- MgIn₃Ga₇Si₆O₂₈ (P1): ML-r²SCAN mh* 10.2 m₀
- 1L SnS₂ on a Ti₂CCl₂ electrode: ML-r2SCAN+rVV10 with HSE06 band edges (remark: this method failed a lab check) barrier height ΦBn 0.25 eV
- Hf₂Nb₄CoMoW(001) slab (Pnma): ML-RPBE adsorption energy of atomic hydrogen at the GGA-RPBE level -0.87 eV
- BaAlGe₅O₂N₇ (P1), interstitial oxygen (Oᵢ), at the defect's most favorable μ limit: ML-r2SCAN+rVV10 with HSE06 band edges (remark: further charges may be stable) formation energy (EF = Eg/2) 3.47 eV
- Hf2Sc2Ta4W4C9 (P3m1): ML-r²SCAN bulk modulus B 272 GPa
- YPd₄P₂(01-12) slab (R3c): ML-r²SCAN workfunction 4.35 eV
- Sr₉CaIr₂O₁₆ (I4/mmm): ML-r²SCAN (remark: without LO-TO splitting) highest optical phonon frequency at Γ 738 1/cm
- Nb3FeB16Rh3 (Cmcm): ML-r²SCAN plasma frequency 3.03 eV
- RhRuIrGe(101) slab (P4/nmm): ML-r²SCAN workfunction 4.86 eV
- NbNi₆Ga (Pm-3m): ML-r²SCAN plasma frequency 2.06 eV
- melt-quenched amorphous Si₀.₅₄Y₀.₃₆Ti₀.₁O₁.₆₃₅N₀.₁₂₃: ML-r²SCAN (remark: a learned potential made the glass) ΔE_form -3.12 eV per atom
- Mn₃Ir₁₃(111) slab (Amm2): ML-r²SCAN r2SCAN-calculated adsorption energy E_ads for NH₃ -1.31 eV